| compound | symmetry | system | functional | remark | result |
|---|---|---|---|---|---|
| MoP/AlGaN2(10-10) | - | - | ML-r²SCAN | - | interface energy per unit area 2.0 J/m² |
| a-GeLaOxNy (Ge:La = 91:9, O:N = 62:38) | - | - | ML-r²SCAN with HSE06's shift | a learned potential made the glass; this method failed a lab check | predicted Tauc-plot optical bandgap 3.6 eV |
| ZrSiO4 (zirconium orthosilicate) | I41/a | F_O defect | ML-HSE06 | further charges may be stable | (+/0) defect level above the top of the valence band 5.0 eV |
| a-Ge0.33Sb0.11Se0.41S0.15 | - | - | ML-r²SCAN+rVV10 | a learned potential made the glass | E 24 GPa |